Estimated by a model fitted to DFT

Calculations on cubic ZrB₁₂(100)/hexagonal Nb₂AlC(0001) with ML-predicted r2SCAN+rVV10 yield an interfacial work of separation of 4.88 J m-2.

With ML-predicted r2SCAN+rVV10, we obtain for cubic LaSn₃(110)/AlB2-type ThNi₂(101̄0) an interfacial work of separation of 3.33 J m-2.